Machine-learning estimates, not calculations

Crystal & Symmetry & System & Functional & Remark & Result \\
\hline
HfO$_2$ & Pca2$_1$ & Mn–Mg complex ($\mathrm{Mn_{i}}$–$\mathrm{Mg_{Hf}}$) & estimated HSE06 & shallow levels aren't counted & (3-/4-) thermodynamic transition level above the valence band edge 5.94 eV \\
HfSiO$_4$ & I4$_1$/amd & Sr–Al complex ($\mathrm{Sr_{Si}}$–$\mathrm{Al_{Si}}$) & ML-predicted HSE06 & shallow levels aren't counted & (2-/3-) thermodynamic transition level above the valence band edge 2.78 eV \\
beta-Ga2O3 & C2/m & La on Ga's site next to interstitial Cu & surrogate HSE06 & shallow levels aren't counted & (2+/1+) thermodynamic transition level above the valence band edge 1.87 eV \\
wurtzite AlN & P6$_3$mc & Zn–Ga complex ($\mathrm{Zn_{Al}}$–$\mathrm{Ga_{N}}$) & ML-HSE06 & shallow levels aren't counted & (0/1-) thermodynamic transition level above the valence band edge 3.18 eV \\
α-Al$_2$O$_3$ & - & K–Ti complex ($\mathrm{K_{i}}$–$\mathrm{Ti_{Al}}$) & ML-predicted HSE06 & shallow levels aren't counted & (1+/0) thermodynamic transition level above the valence band edge 5.49 eV \\